A fitted model's guesses for real and hypothetical materials (not calculations):

ML-r2SCAN+D3 run on amorphous Ga13Ge15Te72 (remark: a learned potential made the glass) finished: ΔE_f = -0.04 eV atom⁻¹
ML-r2SCAN+D3 run on amorphous SiSbSe (atomic ratio Si:Sb:Se = 61:27:12) (remark: a learned potential made the glass) finished: ΔE_f = -0.09 eV atom⁻¹
ML-r2SCAN meta-GGA run on amorphous Si–Y–O–N (27 at.% Si, 8.5 at.% Y, 60 at.% O and 4.5 at.% N) (remark: a learned potential made the glass) finished: ΔE_f = -2.96 eV atom⁻¹
ML-r2SCAN+D3 run on amorphous As42Se43S15 (remark: a learned potential made the glass) finished: ΔE_f = -0.02 eV atom⁻¹
ML-r2SCAN meta-GGA run on amorphous As54La46 oxynitride with 12% N (remark: a learned potential made the glass) finished: ΔE_f = -2.57 eV atom⁻¹
ML-r2SCAN meta-GGA run on amorphous La39Si37Mg15Ti9 oxide (remark: a learned potential made the glass) finished: ΔE_f = -3.32 eV atom⁻¹
ML-r2SCAN meta-GGA run on amorphous Si–Al–Sr–O (27.3 at.% Si, 5.6 at.% Al, 2.1 at.% Sr and 65 at.% O) (remark: a learned potential made the glass) finished: ΔE_f = -2.97 eV atom⁻¹
ML-r2SCAN+D3 run on amorphous TaSbSeS (atomic ratio Ta:Sb:Se:S = 17:15:23:45) (remark: a learned potential made the glass) finished: ΔE_f = -0.52 eV atom⁻¹